Estimates, from a fitted model

Columns: ML-estimated energy gap [eV]; ML-estimated bulk modulus [GPa]
Ca2YGaTe5 [Cmc21], 1.18 35
Lu0.68Pr0.32VO4 [I41/amd], 3.52 130
Ga0.06Al1.94S3, 3.84 90
Sr2V4Te3O18, 2.53 56
Ba3As2S8, 2.44 34
TmOSbSe2, 0.85 62
LuKTe2, 2.49 31
Eu2Sb2Te3O2, 0.61 44